ML estimates for real and hypothetical materials.

monolayer BiOI on a Rh (111) electrode by ML-r2SCAN+rVV10 => unrelaxed work of adhesion 0.8 J m⁻²
Rb3Bi2I6Br3 [P-3m1] by ML-r2SCAN+rVV10 => E_f -1.1 eV atom⁻¹
S66Sb24Zn10 glass by ML-r2SCAN+rVV10 (remark: a learned potential made the glass) => energy of formation -0.2 eV atom⁻¹
ZrTi6Si3 [I4/mmm] by ML-r2SCAN => bulk elastic modulus 135 GPa
monoclinic Bi2F8Rb [C2/m, monoclinic] by ML-r2SCAN => E_f -2.5 eV atom⁻¹
Cu2As on top of AlGaN2 (0001) by ML-r2SCAN => specific interface energy γ_i 1.2 J m⁻²
monoclinic Al3Ir6MoRh2 [Pc, monoclinic] by ML-r2SCAN => ω_p 3.3 eV
R-3m Sb2Te3(0001) on I4/mmm TiGa3(001) by ML-r2SCAN+rVV10 (remark: this method failed a lab check) => separation work 1.1 J m⁻²
beta-wolfram, dilute Sn dopant by ML-r2SCAN => dissolution energy from the elemental solute 1.6 eV
IrGa on top of α-Ga2O3 (0001) by ML-r2SCAN => specific interface energy γ_i 1.1 J m⁻²
monolayer MoS2 with an a-Zr0.6Ga0.4O1.8 overlayer by ML-r2SCAN with hybrid band edges (remark: a learned potential made the glass; this method failed a lab check) => conduction band discontinuity (barrier for electrons) 1.7 eV
triclinic Bi4Ca3Se12Tl6 [P-1, triclinic] by ML-HSE06 => estimated VBM–CBM gap 1.1 eV
In0.4375Ga0.5625P/In0.5Al0.5As0.1875P0.8125 on GaAs(001) by ML-HSE06+SOC (remark: this method failed a lab check) => ΔE_c (second layer relative to the first layer) 0.0 eV
trigonal CoF6FeLi [P321, trigonal], vacancy-mediated Li self-diffusion, ion charge: 1, path: the easiest by ML-HSE06 on a learned potential's paths => migration barrier 0.6 eV
TlFe3(BO3)4 [R32] by ML-r2SCAN+U => bulk elastic modulus 178 GPa
amorphous Al69Sr31 oxide by ML-r2SCAN+rVV10 (remark: a learned potential made the glass) => mass density 3.5 g/cm3
4H-SiC with an a-MgBaO2 overlayer by ML-r2SCAN with hybrid band edges (remark: a learned potential made the glass; this method failed a lab check) => conduction band discontinuity (barrier for electrons) 0.0 eV
rhombohedral AlF6KLiRb [R-3m, rhombohedral] by ML-r2SCAN => average electron effective mass 0.6 m0
Fm-3m BaO(100) on P-4m2 InGaAs2(100) [zincblende (110)] by ML-r2SCAN+rVV10 (remark: this method failed a lab check) => separation work 0.6 J m⁻²
BiScO3 (010)/trigonal SiO2 (10-11) interface, lattice match 2 by ML-r2SCAN+rVV10 (remark: this method failed a lab check) => separation work 3.0 J m⁻²
Sb37Se36Ti27 glass by ML-r2SCAN+rVV10 (remark: a learned potential made the glass) => Young's modulus E 40 GPa
Zr3Hf deposited on a-HfSiO4, interfacial oxygen 4.5 nm⁻² by ML-r2SCAN (remark: a learned potential made the glass; this method failed a lab check) => metal gate effective work function 3.9 eV
film of CaI2 (0001) on YPO4 (110) by ML-r2SCAN+rVV10 with HSE06 band edges => ΔE_v (film relative to the substrate) 2.1 eV
hexagonal GaOPRa [P6_3mc, hexagonal] by ML-r2SCAN (remark: without LO-TO splitting) => highest-frequency Γ mode without LO–TO splitting 613 1/cm
rhombohedral Ba2O3Rb2 [R-3m, rhombohedral] by ML-r2SCAN => shear modulus G 13 GPa
cubic FeMo5N5Pd5(211) [Pn-3m, cubic] by ML-r2SCAN => surface energy γ 2.0 J m⁻²
junction between In0.375Ga0.625As0.75P0.25 and In0.6875Al0.1875Ga0.125As, pseudomorphic on InP(001) by ML-HSE06+SOC (remark: this method failed a lab check) => ΔE_c (second layer relative to the first layer) 0.0 eV
triclinic As6Ca2Ni2O24RaZn4 [P-1, triclinic] by ML-r2SCAN => electronic dielectric constant 3.4
Pt2Si (100)/SrS (100) by ML-r2SCAN+rVV10 with HSE06 band edges (remark: this method failed a lab check) => φ_Bn 1.3 eV
tetragonal Bi2BrO4Sm [P4/mmm, tetragonal] by ML-HSE06 => E_f -2.0 eV atom⁻¹
β-Al1.5Ga0.5O3/β-Al0.5In0.5GaO3 on β-Al1.5In0.5O3(−201) by an ML model of a dielectric-dependent hybrid+SOC (remark: this method failed a lab check) => ΔE_c (second layer relative to the first layer) -1.1 eV
hexagonal Cl3La3O6W(31-40) [P6_3/m, hexagonal] by ML-r2SCAN => surface energy γ 0.6 J m⁻²